A fitted model's guesses for known or invented materials (not simulated directly)

Au with Ga in solid solution (400 K) | ML-r2SCAN meta-GGA | free energy of segregation to grain boundaries -0.3 eV
Ba2ZrS4 [P42/ncm] | ML-r2SCAN meta-GGA | electronic permittivity by r2SCAN 6.3
glassy La0.66Si0.28Y0.06O1.64 | an ML model of a learned potential | density 5.3 g/cm³
orthorhombic Ac3AuS2(111) slab [Cmcm, No. 63] | ML-r²SCAN+rVV10 | surface energy 0.8 J/m2
trigonal Hf3La4Zn2 [P-3m1, No. 164] | ML-r2SCAN meta-GGA | formation energy 0.0 eV/atom
orthorhombic FeGaIr [Ima2, No. 46] | ML-r2SCAN meta-GGA | plasma frequency 3.2 eV
fcc Rh, dilute Ir impurity | ML-r2SCAN meta-GGA | heat of solution from its element 0.0 eV
glassy Sn0.25Ge0.44Te0.14Se0.17 | ML-r²SCAN+rVV10 (remark: a learned potential made the glass) | density 5.5 g/cm³
monoclinic As3CeO18P3Y [C2/c, No. 15] | ML-r²SCAN+U | estimated band gap 1.6 eV
monoclinic Au2Pd8Se(112) slab [C2/m, No. 12] | ML-r2SCAN meta-GGA | surface energy 1.2 J/m2
stack with a mixed oxide of sodium (75%) and niobium (25%) between amorphous SiO2 and amorphous HfO2 | ML-r2SCAN meta-GGA (remark: a learned potential made the glass; this method failed a lab check; the HfO2 is largely crystalline) | threshold shift -1.37 V
hexagonal Ti12VW3 [P63/mmc, No. 194] | ML-DFT (PBEsol) | formation energy 0.0 eV/atom